Surrogate-model predictions

Cu (001) on a Ca-terminated CaTiO3 (010) substrate / surrogate r²SCAN+rVV10 (remark: this method failed a lab check: a work of adhesion's change between two substrates) / work of separation: 0.95 J/m²
Fm-3m Cu(111) on P63/mmc Be(10-10) / surrogate r²SCAN+rVV10 / work of separation: 3.51 J/m²
Pnma Ni2Si (001) deposited on Fm-3m KCl (110) / surrogate r²SCAN+rVV10 (remark: this method failed a lab check: work of separation) / work of separation: 0.64 J/m²
Pm-3m CoAl (110) deposited on R3m InGaZnO4 (11-20) / surrogate r²SCAN+rVV10 (remark: this method failed a lab check: work of separation) / work of separation: 2.25 J/m²